Properties predicted by machine learning for possibly hypothetical materials

ML-r2SCAN run on MgIn–ZnO(10-10) interface finished: interface energy per unit area = -3.1 J m⁻²
ML-r2SCAN run on IrTe2–GaP(110) interface finished: interface energy per unit area = 0.7 J m⁻²
ML-r2SCAN run on Hf2Cu–AlN(0001) interface finished: interface energy per unit area = 1.6 J m⁻²
ML-r2SCAN run on ErSb–SiGe(001) interface finished: interface energy per unit area = 0.9 J m⁻²
ML-r2SCAN run on TiNi3–AlGaN2(000-1) interface finished: interface energy per unit area = 1.8 J m⁻²
ML-r2SCAN run on Yb3Ge5–InGaAs2(110) interface finished: interface energy per unit area = 0.1 J m⁻²
ML-r2SCAN run on RhSn2–Si(001) interface, with segregated Ge finished: interface energy per unit area = 0.8 J m⁻²
ML-r2SCAN run on YZn3 on Si(001), with segregated Zr finished: interface energy per unit area = 0.3 J m⁻²